Machine-learned estimates follow: all values approximate what the named method would give, and none is a calculation or measurement. Some random noise has been added.

Evaluating the interface segregation energy (lowest-energy interface site minus semiconductor bulk site) for an interstitial Na atom at the buried interface of Ti$_5$Ge$_3$-covered SiGe(110) (remark: an idealized interface) with estimated r²SCAN gives about -0.6 eV.
System: the AgMg(110)/bixbyite-type indium oxide (110) junction incorporating S at 7.6 atoms per nm² (remark: not checked against measurements); functional: estimated r²SCAN; work of separation (relaxed separated slabs minus the joined interface, per unit area, with the impurity on its preferred side): 1.5 J m-2.
We report the estimated HSE association energy (energy cost of separating the pair) for neutral defects for the complex formed by a manganese interstitial and calcium incorporated on the silicon sublattice in zinc-blende SiGe (F-43m, #216, an ordered alloy) as 2.00 eV.
The table lists the estimated r²SCAN+rVV10 work of separation (relaxed, with the impurity staying on whichever surface gives the lower energy) for Si-terminated pentatungsten trisilicide (110) coated with copper(111), with S at 13.4 atoms per nm² at the boundary (remark: this method has passed no lab check, and failed one on pairs that react) as 1.92 J m-2.
Modelling substitutional P at the silicon(110) face beneath a layer of aluminum (remark: an idealized interface) with estimated r²SCAN, one finds that the segregation energy per atom (most stable interface position minus a position inside the semiconductor) is -1.4 eV.
Estimated HSE | the vacancy-dopant cluster ZnMgV in diamond-cubic Ge (Fd-3m) | total complex binding energy (summed formation energies of the neutral constituents minus that of the neutral cluster) | 2.77 eV
The estimated HSE result for the complex binding energy (neutral defects, isolated defects minus complex) of the Nb-Te pair (Nb(i)–Te(As)) in CuAu-I ordered InGaAs2 (P-4m2, an ordered alloy) is about 0.3 eV.
If you need the dopant segregation energy (best interface site relative to the semiconductor interior, negative if the interface is preferred) for the Se_Si substitutional defect at the interface that silicon(001) forms with CaPb$_3$ (remark: an idealized interface), estimated r²SCAN gives about -2.54 eV.
Within the estimated HSE approximation, the binding energy E<sub>b</sub> (neutral defects, isolated defects minus complex) for a pair made of a P-on-O substitution and the Nb interstitial in α-quartz germanium oxide takes the value 3.18 eV.
Turning to the complex formed when interstitial Ru joins a single SV defect in silicon (Si) (remark: all defects neutral), the estimated HSE interstitial trapping energy amounts to 3.6 eV.
For the complex formed by a W-on-Ge substitution and Ta at an interstitial site (W_Ge–Ta_i) in rutile GeO2, estimated HSE gives the complex binding energy (positive if bound) for neutral defects as about 1.9 eV.
Note on vanadium(110) deposited over Al at an areal density of 4.4 nm^-2 on lead fluoride (111) (remark: this method failed a lab check: a work of adhesion's change between two substrates): work of separation with estimated r²SCAN+rVV10 is about 1.6 J m-2.
If you need the interfacial work of separation for Al$_3$Sc(111) bonded to Zr-terminated zirconium diboride (0001) with 9.8 atoms of Cl per square nanometre in between (remark: not checked against measurements), estimated r²SCAN gives about 0.2 J m-2.
With exchange and correlation described by estimated r²SCAN, the dopant segregation energy (best interface site relative to the semiconductor interior, negative if the interface is preferred) for the Zn_Ge substitutional defect at the interface that germanium(001) forms with titanium disilicide (remark: an idealized interface) is -1.0 eV.
For the As–Zr complex (As_O–Zr_i) in cassiterite (SnO2), the binding energy (positive if they attract) (between neutral defects) expected from estimated HSE is about 2.12 eV.
At the estimated HSE level, the binding energy (cost of moving the two defects far apart, all species neutral) for an added vanadium atom on top of the layer directly beside an extra Na atom on the monolayer in molybdenum disulfide monolayer is about 0.69 eV.
For reference, the estimated r²SCAN relaxed separation work for C54-type titanium disilicide (001) covered first with an amount of H equivalent to 1/3 ML and then with cobalt aluminide (110) (remark: not checked against measurements) is 2.0 J m-2.
